Estimates, from a fitted model

Columns: ML-estimated E_g [eV]; ML-estimated bulk modulus [GPa]; ML-estimated atomic volume [Å³]; ML-estimated formation enthalpy [eV/atom]; ML-estimated Young's modulus [GPa]
Rb$_3$SbTa$_2$S$_{11}$: 2.13 18.7 26.8 -0.95 26.8
Cu0.5ZrPb1.75S3.92Se0.08: 1.26 48.8 23.2 -1.02 60
Gd0.71Sm0.29Cl3: 5.50 38.8 24.8 -2.63 41.2
Al$_3$Se$_4$Cl: 3.29 25.8 25.8 -1.23 37.6
Al2FeS4: 1.93 59 19.05 -1.15 78
BiV$_3$O$_9$: 2.09 61 13.42 -2.13 77
RuS$_{1.56}$Se$_{0.4}$: 1.26 180 15.18 -0.68 294
ZnSe$_{0.73}$Mo$_{0.27}$O$_4$: 3.64 58 13.31 -1.37 71
Al$_{0.04}$Ga$_{0.96}$P: 2.27 86 20.3 -0.53 134
KSmGeS4: 3.10 26.9 25.7 -1.47 37.4
CsYCdS$_3$: 3.25 30.1 28.0 -1.69 44.8
Ba$_5$Ta$_{3.95}$Ru$_{0.05}$O$_{15}$: 3.74 122 14.28 -3.30 164
In0.25Nd2.75Te4: 0.97 53 31.7 -1.63 66
Cs$_6$Mo$_{11}$O$_{36}$: 3.45 26.4 17.79 -2.09 34.6
K$_2$Pt(IO$_3$)$_6$: 2.41 29.7 15.58 -0.62 41.0
Bi$_7$RhBr$_{12}$: 1.16 19.8 32.7 -0.63 22.2